Estimates, from a fitted model

Columns: ML-estimated highest zone-center phonon frequency [meV]; ML-estimated bulk modulus [GPa]
Fe(HO)3 = 405, 59
Li0.78Co0.9Ga0.1O2 = 81.6, 140
NdV3O9 = 121, 72
TaH = 176, 200
Na2Cr4Rb6Nd2O19 = 116, 41
OH2Ge = 316, 15
Te0.75S0.25 = 31.9, 19
La3PS2O [C2/m, no. 12] = 53.5, 67